Compound  Functional  Remark  Work of separation [J/m²]
double-layer MgIn2Se4  ML-r2SCAN+rVV10  this method failed a lab check  0.26
bilayer MnCl2  ML-r2SCAN+rVV10  this method failed a lab check  0.19